Predictions of a model fitted to DFT for known or invented materials:

Compound, Space group, System, Method, Result
(10-10)-oriented HoNi4Pd surface, P6_3mc, -, "ML-BEEF-vdW, on RPBE's structures", adsorption energy of H by BEEF-vdW -0.69 eV
Ba3GeO5, I41/acd, -, ML-HSE06, estimated band gap 4.53 eV
fcc palladium, -, dilute Co solute, ML-r²SCAN, heat of solution from its element -0.13 eV
BeV11N6, Cm, (010) surface, ML-r²SCAN, surface energy 2.81 J/m2
LuSc2WRu4, I4/mmm, (103) surface, ML-r²SCAN, adsorption energy of S by r2SCAN -3.46 eV
Sc4CN3, Pm-3m, -, ML-HSE06, estimated band gap 0.00 eV
(100)-oriented rock-salt magnesium oxide surface, -, -, "ML-BEEF-vdW, on RPBE's structures", adsorption energy of COOH by BEEF-vdW 0.93 eV
Al2SbO7, P2_1/c, -, ML-r²SCAN+rVV10, formation energy -2.14 eV/atom